Surrogate-model predictions (not simulated directly)

Within ML-r²SCAN, Al3Fe25Si6Ge6 [C2221] is found to have an elastic shear modulus of 73 GPa. Y8ScIn3Se4 [Cmcm] was studied in ML-r²SCAN, where its elastic shear modulus equals 38.6 GPa. LiMg2Zn4InS8 [I-42m, No. 121] was studied in ML-r2SCAN+rVV10, where its elastic shear modulus equals 25.3 GPa. Y2Ag3Zn [Pmm2, No. 25] was studied in ML-r²SCAN, where its elastic shear modulus equals 24.7 GPa. Within ML-r2SCAN+rVV10, Na4EuSi2Se6 [Cmmm, No. 65] is found to have an elastic shear modulus of 17.8 GPa. Within ML-r2SCAN+rVV10, MgBe12Zn2Te3Se12 [I-4, No. 82] is found to have an elastic shear modulus of 45.7 GPa. Within ML-r2SCAN+U, CrSnF7 [Cmme, No. 67] is found to have an elastic shear modulus of 34.3 GPa. Within ML-r²SCAN, Ti10ZnGaNi4Ag4 [Amm2] is found to have an elastic shear modulus of 46.7 GPa.